None of the values below was calculated or measured; each is a machine-learned estimate of what the named method would yield. Some random noise has been added.

Next is antimony occupying one Ge site at the boundary between Ge(001) and a film of PtGe2 (remark: an idealized interface), where ML-predicted r2SCAN puts the interface segregation energy (lowest-energy interface site minus semiconductor bulk site) at -1.6 eV.
For an overlayer of Bi(0001) on WO3(001) with 2.8e14 chromium atoms per square centimetre at the buried interface (remark: not checked against measurements), the relaxed separation work (lower of the values for leaving the impurity on the film or on the substrate) expected from ML-predicted r2SCAN is about 0.47 J m⁻².
The ML-predicted HSE06 prediction for the binding energy (neutral defects, positive if bound) of W on Ge's site next to interstitial Li in zinc-blende SiGe (F-43m, an ordered alloy) is 0.9 eV.
In this work, the relaxed work of separation for an overlayer of Al(001) on SrVO3(110) with 2.4 atoms of hydrogen per square nanometre at the buried interface (remark: this method has passed no lab check, and failed one on pairs that react) at the ML-predicted r2SCAN+rVV10 level is about 1.4 J m⁻².
As for TiAl(101) deposited over 1.1e15 manganese atoms per square centimetre on polar orthorhombic hafnia-type HfO2(210) (remark: not checked against measurements), the work of separation (relaxed separated slabs minus the joined interface, per unit area, with the impurity on its preferred side) with ML-predicted r2SCAN comes out at 1.79 J m⁻².
For the Nb_i defect at the buried interface of NbO-covered Ge(111) (remark: an idealized interface), we find the ML-predicted r2SCAN interfacial segregation energy (energy at the preferred interface site, taking the semiconductor interior as zero) to be -4.03 eV.
Applied to a complex of tellurium incorporated on the oxygen sublattice and bismuth incorporated on the oxygen sublattice in cubic Y2O3, ML-predicted HSE06 gives the complex binding energy for neutral defects (positive if bound) as about 0.88 eV.
Estimated interfacial work of separation for an interface holding carbon at 0.25 monolayer coverage between Al3Sc(111) and WSi2(001) (remark: not checked against measurements) (ML-predicted r2SCAN): about 2.09 J m⁻².
The E$_{bind}$ (neutral defects, positive means attraction) for As on Se's site next to interstitial Na in zinc-blende ZnSe (F-43m), according to ML-predicted HSE06, is about 2.9 eV.
The predicted binding energy (positive if they attract) (between neutral defects) for Be_{Si}-Sc_{Si} in zinc-blende Si0.5Ge0.5 (compositionally ordered alloy), using ML-predicted HSE06, is about 0.41 eV.
The relaxed film-substrate work of separation that ML-predicted r2SCAN+rVV10 assigns to Sn(100)/LiTaO3(11-20) with silicon at 2.5 atoms per nm² between film and substrate (remark: this method failed a lab check: a work of adhesion's change between two substrates) is 0.6 J m⁻².
Within ML-predicted HSE06, the binding energy (positive if they attract) (between neutral defects) for the C–B complex (C_As–Bᵢ) in cubic BAs (F-43m) comes to 3.5 eV.
In this work, the interface segregation energy (lowest-energy interface site minus semiconductor bulk site) for the Se_Si substitutional defect at the plane of contact between Pt3In and Si(001) (remark: an idealized interface) at the ML-predicted r2SCAN level is about -2.06 eV.
For an interstitial cobalt atom where Sc5Si3 meets Si(111) (remark: an idealized interface), ML-predicted r2SCAN gives the segregation energy (dopant energy at the best interface site minus that inside the semiconductor) as -2.7 eV.
We report the ML-predicted r2SCAN+rVV10 relaxed work of separation for a film of Zn(0001) on C-terminated WC(0001) with 0.56 ML of nitrogen at the interface (remark: this method has passed no lab check, and failed one on pairs that react) as about 1.4 J m⁻².
Evaluating the interfacial work of separation (both surfaces relaxed, impurity retained by the one that binds it more strongly) for Au(001) bonded to Hf-terminated SrHfO3(101) with a sheet density of 6.0e14 oxygen atoms per cm² in between (remark: this method failed a lab check: a work of adhesion's change between two substrates) with ML-predicted r2SCAN+rVV10 gives about 1.58 J m⁻².
The ML-predicted r2SCAN functional places the interfacial dopant segregation energy for an interstitial gold atom sitting between the Nb4N5 film and the Si(001) surface (remark: an idealized interface) at -1.5 eV.
